Surrogate-model predictions

diamond cubic Si in Fd-3m, N on Si's site next to Sc on Si's site; estimated HSE06 (remark: shallow levels aren't counted); (0/−1) level relative to the valence band maximum: 1.03 eV
4H-SiC, complex of interstitial Mn and a substitutional P impurity at the C site (Mn_i–P_C); ML-predicted HSE06 (remark: shallow levels aren't counted); (+3/+2) level relative to the valence band maximum: 0.51 eV
α-Al2O3 in #167, complex of interstitial Ni and interstitial Cr (Ni_i–Cr_i); surrogate HSE06 (remark: shallow levels aren't counted); (+2/+1) level relative to the valence band maximum: 3.87 eV
monoclinic HfO2, complex of interstitial N and a substitutional N impurity at the O site (N_i–N_O); ML-estimated HSE06 (remark: shallow levels aren't counted); (0/−2) level relative to the valence band maximum: 3.35 eV